Ba₂Ni₂Cu (R3̄m) by ML-DFT-r2SCAN -> predicted energy band gap 0.00 eV
Sb (R3̄m), Cr in dilute solid solution by ML-r2SCAN+rVV10 -> solution energy relative to the elemental solute 1.01 eV
Au₄NiO₇ (010) surface (C2/m) by ML-DFT-r2SCAN -> specific surface energy 0.95 J/m2
Ti₂AlN (C2/c) by ML-r2SCANh -> formation enthalpy -1.26 eV per atom
AuVSe₂ (P6₃/mmc), at 300 K by ML-r2SCAN+rVV10 -> isotopically pure κ_ph 13.4 W/m-K
Cr₁₆O₂₃ (C2) by ML-r2SCAN+U (remark: without LO-TO splitting) -> maximum zone-center phonon frequency (no LO-TO splitting) 698 1/cm
Zr₄C₂SnAs (P6̄m2) by ML-DFT-r2SCAN -> free-carrier plasma frequency 3.77 eV
Ta₂Ti₂MnCuC₂ (P4mm) by ML-DFT-PBEsol -> G-modulus 109 GPa
a-SiO₂/(Tc,Y)O_x/a-HfO₂ (Tc:Y = 50:50 in the interlayer) by ML-DFT-r2SCAN (remark: a learned potential made the glass; this method failed a lab check; the HfO2 is largely crystalline) -> V_t shift -0.296 V
Na3AlSe3 (P21/c) by ML-DFT-HSE06 -> predicted energy band gap 3.49 eV
Ca9In6ReAg3Mo5 (P4/mmm) by ML-DFT-r2SCAN -> formation enthalpy -0.17 eV per atom
AgAu₇(SeO₃)₈ (P1̄) by ML-r2SCAN and HSE06 -> optical dielectric constant 4.30